Machine-learning estimates, not calculations

* monoclinic ZrO2 [#14], Zr-site Sc next to O-site As (Sc_Zr–As_O): surrogate HSE06 binding energy (positive if they attract) (As_O(+7) + Sc_Zr(-1) → As_O–Sc_Zr(+6)) 2.07 eV
* zinc-blende GaAs, As-site Se next to Ga-site Lu (Se_As–Lu_Ga): ML-predicted HSE06 binding energy (positive if they attract) (Lu_Ga(0) + Se_As(+1) → Lu_Ga–Se_As(+1)) 0.18 eV
* theta-Al2O3, Al-site Re next to Al-site Fe (Re_Al–Fe_Al): estimated HSE06 binding energy (positive if they attract) (Fe_Al(0) + Re_Al(+1) → Fe_Al–Re_Al(+1)) 0.26 eV
* InGaZnO4 [P2/m], B on Ga's site next to Li on Zn's site, an ordered alloy: ML-HSE06 binding energy (positive if they attract) (B_Ga(+1) + Li_Zn(0) → B_Ga–Li_Zn(+1)) 0.46 eV
* HfSiO4 [I41/amd], Cu on Si's site next to Y on Hf's site: ML-predicted HSE06 binding energy (positive if they attract) (Fermi level at mid-gap) -0.5 eV
* rutile SnO2 [#136], interstitial Ni next to interstitial H (Ni_i–H_i): ML-predicted HSE06 binding energy (positive if they attract) (between neutral defects) 0.35 eV
* diamond cubic Si [#227], interstitial Co next to Pd on a lattice site (Co_i–Pd_Si): ML-HSE06 binding energy (positive if they attract) (Pd_Si(-1) + Co_i(0) → Pd_Si–Co_i(-1)) 1.17 eV
* zinc-blende ZnS, Zn-site Si next to S-site F (Si_Zn–F_S): ML-predicted HSE06 binding energy (positive if they attract) (Fermi level at mid-gap) 0.05 eV
* sinoite (Si2N2O), interstitial Cl next to Si-site Al (Cl_i–Al_Si): ML-predicted HSE06 binding energy (positive if they attract) (Al_Si(-1) + Cl_i(+1) → Al_Si–Cl_i(0)) 1.46 eV
* zinc-blende SiC, C-site Be next to Si-site B (Be_C–B_Si): estimated HSE06 binding energy (positive if they attract) (B_Si(-1) + Be_C(-1) → B_Si–Be_C(-2)) 0.45 eV
* zinc-blende GaP, interstitial Na next to Ga-site Nb (Na_i–Nb_Ga): estimated HSE06 binding energy (positive if they attract) (Nb_Ga(-1) + Na_i(+1) → Nb_Ga–Na_i(0)) 0.62 eV
* HfZrO4 [#7], Zr-site Na next to Zr-site As (Na_Zr–As_Zr), an ordered alloy: estimated HSE06 binding energy (positive if they attract) (between neutral defects) 3.72 eV
* alpha-GaN, N-site O next to N-site Br (O_N–Br_N): surrogate HSE06 binding energy (positive if they attract) (Br_N(+2) + O_N(+1) → Br_N–O_N(+3)) -0.77 eV
* ZrSiO4 [#141], interstitial Fe next to O-site F (Fe_i–F_O): ML-estimated HSE06 binding energy (positive if they attract) (F_O(-1) + Fe_i(0) → F_O–Fe_i(-1)) 0.81 eV
* zinc-blende SiGe [#216], interstitial Li next to Ge-site Sn (Li_i–Sn_Ge), an ordered alloy: ML-predicted HSE06 binding energy (positive if they attract) (Sn_Ge(0) + Li_i(+1) → Sn_Ge–Li_i(+1)) 0.09 eV
* monoclinic HfO2 [#14], Hf-site Fe next to O-site F (Fe_Hf–F_O): estimated HSE06 binding energy (positive if they attract) (F_O(+1) + Fe_Hf(+1) → F_O–Fe_Hf(+2)) -0.17 eV